Surrogate-model predictions

When O on N's site next to Re on Ga's site in wurtzite GaN (P63mc) is calculated with ML-HSE06 (remark: shallow levels aren't counted), the transition level above valence band (+1/0) is 2.32 eV.